Calculated results with some random noise added

When Li on interstitial sites in charge state +1 in Si3N4 (space group P63/m) (β-phase) is calculated with approximate r2SCAN, the rate-limiting migration barrier (along [0 0 1]) is 0.32 eV.

When P substituting Si and migrating via a Si vacancy, q = 0 in SiC (3C, unpaired electrons: 1) is calculated with approximate HSE06, the rate-limiting migration barrier (in all three dimensions) is 5.49 eV.